Estimates, from a fitted model

Columns: ML-estimated band gap [electronvolts]; ML-estimated melting point T_m [kelvins]; ML-estimated volume modulus [gigapascals]
Ag₂SrO₂ [I4₁/amd, tetragonal] is 2.9 1429 75
WS₁.₉₉O₀.₀₁ is 2.1 1671 57
Ag₄Gd₄Rb₂S₉ is 2.3 1403 51
La₂SeS₂ [Pnma, orthorhombic] is 2.6 1943 67
ZnYKSe₃ is 2.5 1391 30.0
In₂O₀.₀₆S₂.₉₄ is 2.1 1281 62
AlC₂H₆SeCl₂.₉₇Br₀.₀₃ is 4.2 360 8.4
S₀.₉₉Bi₀.₀₁O₃ is 4.6 335 12.4
In0.45Cd0.55Sb0.24S0.76 is 1.2 1171 51
Eu₀.₉₄Sr₀.₀₆Cd₂Sb₂ is 0.51 1136 40.6
Ga0.1TePb0.9 is 0.38 1077 38.9
Nb₂EuO₈P is 2.4 1539 101
LiH2SeNO3 is 5.0 583 22.9
O₃SrZn is 3.6 1367 107
K5.76Rb0.24O9S2 is 5.8 1027 31.7
OsNiCa₂S₆ [P2₁/c, monoclinic] is 0.35 1272 70
MnC₂O₂N₂ is 4.6 848 47.5
Cs₁.₈₈Rb₀.₁₂Ba₃As₄O₁₄ [P2₁2₁2₁, orthorhombic] is 4.7 1323 37.3
Al0.135Ga0.365In0.5Sb0.97As0.03 is 0.55 875 53
V₂Ca₄Se₆O₂₁ is 3.1 1077 47.0
Cu₃NbS₃.₁₇Se₀.₈₃ is 2.4 1383 44.4
RbFeAs3C3 is 1.8 808 21.1
BeSiH8O4F6 is 8.8 403 19.7
Cd₅TeO₄ is 1.2 1444 92
Cu2MnSnS2.1Se1.9 is 1.5 1059 62
Ag₃AsS₀.₇₅Se₂.₂₅ is 1.8 730 27.8
La₃YS₆ is 2.3 1938 74
AgVLi₂S₄ is 1.7 977 25.6
NiCs₂As₂ is 0.63 1026 20.7
Sr0.05Ba1.95CdAs2 is 1.0 1425 40.3
GaZnLuSe₂O₂ is 2.7 1490 80
Sr3Li2Se4O12 is 4.9 1095 42.6